Machine-learning estimates, not calculations

| Crystal | Functional | Remark | Work of interfacial separation [J m-2] |
|---|---|---|---|
| Mo₂N(001) (I4₁/amd)/MnF₂(100) (P4₂/mnm) interface | ML-estimated r²SCAN+rVV10 | this method failed a lab check: work of separation | 1.2 |
| P213 RhSi(110) on F-43m YNiBi(110) | ML-estimated r²SCAN+rVV10 | this method failed a lab check: work of separation | 2.5 |